Approximate values from a learned model (not simulated directly)

1. Al (001) on Ti5Si3 (10−10) (Mn5Si3 structure): ML-r²SCAN+rVV10 (remark: this method failed a lab check) interfacial work of separation 2.83 J m-2
2. a-Al0.86Mg0.14O0.415N0.677: ML-DFT (r2SCAN) (remark: a learned potential made the glass) static dielectric constant ε0 9.9
3. BaMgPt2O6 (P-31m, no. 162): ML-DFT (r2SCAN) high-frequency dielectric constant 4.54
4. TiNF (P21/c, no. 14): ML-evGW0 predicted bandgap energy 2.82 eV